Machine-learning estimates for real and hypothetical materials (not simulated directly):

Crystal & Space group & Case & Theory & Remark & Formation energy in the -1 charge state with the Fermi level at the valence band maximum [eV] \\
\hline
Li4P2S6 & P-3m1 & Cl on S's site, in the growth that favours it most & ML-r²SCAN with HSE06 band edges & further charges may be stable & 3.63 \\